Estimated by a model fitted to DFT

crystal  system  theory  remark  transition level for +2/0 relative to the VBM [eV]
monoclinic HfO2  As substituting for O as a nearest neighbour of F occupying one O site  estimated HSE06  shallow levels aren't counted  2.2